Within ML-HSE06 hybrid DFT, Co₈NaO₄₈Sr₇Te₈ (C2) is found to have an estimated energy gap of 2.2 eV.

Within ML-r2SCAN+rVV10 with HSE06 band edges, Cu(001) on Si3N4(10−10) (α-silicon nitride structure) is found to have an electron barrier height of 4.0 eV.

Within an ML model of a dielectric-dependent hybrid+SOC, PbHf0.5Sn0.5O3/KTaO3 on YAl0.25Lu0.75O3(001) (remark: this method failed a lab check) is found to have a valence-band offset (PbHf₀.₅Sn₀.₅O₃ minus KTaO₃) of 0.8 eV.

In-site Zn in In₂SnTe (I4̄2d) was studied in an ML model of the study of a defect (r2SCAN+rVV10, against HSE06's band edges) (remark: further charges may be stable), where its E_form (mid-gap Fermi level, growth conditions favoring the defect) equals 0.6 eV.

Within ML-r2SCAN+rVV10 with HSE06 band edges, Fm3̄m Ca(111) deposited on Fm3̄m RbBr(100), lattice match 2 (remark: this method failed a lab check) is found to have an electron barrier height of 0.4 eV.

P63/mmc Hf(10-11) on I4mm BaSrTi2O6(100) [perovskite (110)] was studied in ML-r2SCAN+rVV10 with HSE06 band edges (remark: this method failed a lab check), where its electron barrier height equals 0.0 eV.

a Ge₃Pt(112̄0) slab (R3̄m) was studied in ML-r2SCAN meta-GGA, where its surface formation energy equals 0.9 J/m².

Within ML-r2SCAN with HSE06 band edges, the TiPdGe–4H-SiC(0001̄) interface (remark: this method failed a lab check) is found to have an electron barrier height of 0.7 eV.

Hf₂Pt₂Sc₄Sr₉Tl (Pmm2) was studied in ML-r2SCAN+rVV10, where its ΔHf equals -0.2 eV per atom.

The (110) surface of Sc2SeC2 (I4/mmm) was studied in ML-RPBE, where its E_ads(H) from RPBE equals -0.1 eV.

YB12 on Ge(001) was studied in ML-r2SCAN with HSE06 band edges (remark: this method failed a lab check), where its electron barrier height equals 0.5 eV.

Within ML-r2SCAN+rVV10, amorphous Ta74Al14Nb12 oxide (remark: a learned potential made the glass) is found to have an elastic modulus of 89 GPa.